Calculated results with some random noise added

approximate HSE predicts that a Zn-for-In substitution complexed with a Zn-for-In substitution (Zn_{In}–Zn_{In}) in bixbyite In2O3 has a binding energy (positive if they attract) (Zn_In(0) + Zn_In(0) → Zn_In–Zn_In(0)) of 1.72 eV.

approximate HSE predicts that an Al-for-Zr substitution complexed with a C-for-O substitution (Al_{Zr}–C_{O}) in monoclinic ZrO2 [P21/c, No. 14] has a transition level above valence band (+2/+1) of 2.95 eV.

approximate HSE predicts that interstitial Sb diffusion in zinc-blende GaP [F-43m, No. 216] (charge state +1) has a migration barrier (in all three dimensions) of 1.51 eV.

approximate HSE gives an Al-for-Hf substitution complexed with a F interstitial defect (Al_{Hf}–F_{i}) in baddeleyite-type HfO2 (remark: Al_Hf–F_i(0) can rearrange into a lower defect; Al_Hf–F_i can rearrange into a lower defect) a transition level above valence band (0/-2) of 2.18 eV.

approximate HSE gives Sn migration by the interstitial mechanism in GaSb [F-43m] (zinc-blende, charge +2) a migration barrier (in all three dimensions) of 1.58 eV.

approximate HSE gives a N-for-O substitution complexed with a Ti-for-Hf substitution (N_{O}–Ti_{Hf}) in zircon-type HfSiO4 a transition level above valence band (-2/-3) of 7.17 eV.

approximate r²SCAN predicts that interstitial Fe diffusion in rutile TiO2 [P42/mnm, No. 136] (charge state +3, unpaired electrons: 3) (remark: The test that the top is a first-order saddle didn't settle; If the spin changes on the way, to 5 unpaired electrons, the barrier in r2SCAN could be as low as 0.20 eV; In HSE06 the form with 5 unpaired electrons is 0.30 eV lower, and its own barrier is 0.24 eV) has a migration barrier (along [0 0 1]) of 1.14 eV.

approximate r²SCAN gives interstitial Br diffusion in α-quartz SiO2 [P3221, No. 154] (charge state +1) a migration barrier (along [0 0 1]) of 0.64 eV.

approximate HSE predicts that an Al-for-Ti substitution complexed with a F-for-O substitution (Al_{Ti}–F_{O}) in tetragonal SrTiO3 (remark: sensitive to the host's soft mode; the perfect host can distort, which the reference lacks) has a transition level above valence band (+1/0) of 0.16 eV.

approximate HSE predicts that the S–vacancy pair moving on the N sublattice in zinc-blende BN [F-43m, No. 216] (charge state +2) has a migration barrier (in all three dimensions) of 7.46 eV.

approximate HSE gives an O-for-F substitution complexed with a Ca-site vacancy (O_{F}–V_{Ca}) in alpha-CaF2 (remark: the host may rearrange around O_F–v_Ca(-1); O_F–v_Ca can rearrange into a lower defect; the host may rearrange around v_Ca(0)) a binding energy (positive if they attract) (between neutral defects) of 1.05 eV.

approximate HSE predicts that Ni migration by the interstitial mechanism in SnO2 [P42/mnm] (rutile, charge +2, unpaired electrons: 2) (remark: By the program's test, r2SCAN's top is a crossing of two electronic states, and not a smooth saddle) has a migration barrier (along [0 0 1]) of 0.46 eV.

approximate HSE gives a N-for-O substitution complexed with an O-site vacancy (N_{O}–V_{O}) in A-type La2O3 (remark: the host may rearrange around N_O–v_O(+8); N_O–v_O(+8) may not be converged; N_O(+6) may not be converged; a level of N_O–v_O may be missing) a binding energy (positive if they attract) (N_O(+6) + v_O(+2) → N_O–v_O(+8)) of -0.9 eV.

approximate r²SCAN predicts that interstitial Al diffusion in rhombohedral LiTaO3 [R3c, No. 161] (charge state +3) has a migration barrier (within the (0 0 1) plane) of 2.66 eV.

approximate HSE predicts that a Na-for-Zn substitution complexed with a Na-for-Zn substitution (Na_{Zn}–Na_{Zn}) in B4 ZnO (remark: a level of Na_Zn may be missing) has a binding energy (positive if they attract) (Na_Zn(-1) + Na_Zn(-1) → Na_Zn–Na_Zn(-2)) of -0.52 eV.

approximate HSE predicts that N on O's site next to Zr on Al's site in alpha-Al2O3 [R-3c] (remark: N_O–Zr_Al(+4) may not be converged; the host may rearrange around N_O–Zr_Al(+4); N_O(+4) may not be converged) has a binding energy (positive if they attract) (Fermi level at the valence band's top) of -0.59 eV.